rubidium mercury antimonide RbHgSb (P6₃/mmc, #194) by ML-r²SCAN+rVV10 shifted to the HSE06 gap => energy at which direct absorption first reaches 1 per micrometre 0.40 eV